Surrogate-model predictions for materials that may not exist (not simulated directly):

- Ga2ZnSiO6 (Aem2): ML-HSE predicted electronic band gap 4.65 eV
- W3NaO8 (Pmma): ML-HSE predicted electronic band gap 0.00 eV
- HgY2O4 (Fd-3m): ML-GW (G0W0 from r2SCAN) predicted electronic band gap 2.90 eV
- AgIn5Se8 (Pmma): ML-DD-r2SCANH with spin-orbit coupling predicted electronic band gap 0.88 eV
- PtNiCu4Se2S4 (R-3m): ML-HSE predicted electronic band gap 0.00 eV
- CdAg2Cs3Br9 (P-3m1): ML-HSE predicted electronic band gap 0.00 eV
- Sc2Cd2N (P-3m1): ML-HSE predicted electronic band gap 0.00 eV
- mercury indium sulfide (Fd-3m): ML-HSE predicted electronic band gap 1.41 eV